- amorphous Si55S45 oxide: an ML model of a learned potential density 2.54 g/cm³
- NaSeO(VO4) (R3m): ML-r²SCAN+U electron effective mass 3.6 electron masses
- I34In3K6P21Te4 (C2): ML-r2SCAN electronic permittivity by r2SCAN 5.41
- MgZnO (Mg fraction 0.25)/CdZnO (Cd fraction 0.0625) heterojunction (substrate: GaN(0001)): ML-HSE06+SOC (remark: this method failed a lab check) electron barrier from the first layer into the second -0.51 eV
- Sc3N2S (P63/mmc), (10-12) surface: ML-r2SCAN work function 3.07 eV
- Sn0.1Ge0.04Te0.02Se0.84 glass: ML-r²SCAN+rVV10 (remark: a learned potential made the glass) Young's modulus 13.7 GPa
- TiN (001)/SrO-terminated SrTiO3 (001) (cubic perovskite type) stack: ML-r²SCAN+rVV10 (remark: this method failed a lab check) work of separation 0.78 J/m²
- 1L Bi2Te3/TaSe2: ML-r²SCAN+rVV10 unrelaxed work of separation 0.27 J/m²